Surrogate-model predictions

Compound & Space group & System & Theory & Migration barrier [eV] \\
\hline
SiC & P63mc & Si-site In with an adjacent Si vacancy carrying total charge -1, 4H & ML-HSE06 & 5.33 \\